Estimates, from a fitted model

Table. ML-estimated formation energy [eV/atom].
SiSe2O6 -1.57
Zr3Cs4Te14 -0.90
Zn3Ag2Se4 (Fddd) -0.56
Pd4O -0.18
SrCu4O5 -1.24
BaS8W6 -0.86
BiLaO3 -2.50
Ag3SeF -0.52
YGe2 -0.66
OBr2 -0.01
ordered Li1.5Na0.5O -1.91
Pr2Ge2O7 -2.89
Al2.53Fe0.47Hf -0.45
Hf2Pt -0.89
Si0.86Sn0.14 0.01
CaNa2Br4 -2.08
Hf3Si (Pm-3n) -0.57
Pt0.91Sb0.09 (Fm-3m) -0.06
In2Ni3.05S0.465Se0.155Te1.32 -0.34
lanthanum pentaphosphate -2.67
Ag3Ge 0.03
Zr3Mg3CN7 -1.39
Pd2Mn -0.35
PtNiCo2 -0.10